Surrogate-model predictions

{"formula": "YOF", "sg": "R-3m", "case": "interstitially diffusing Cr in charge state +1, rhombohedral", "xc": "surrogate r2SCAN", "migration energy [eV]": 1.87}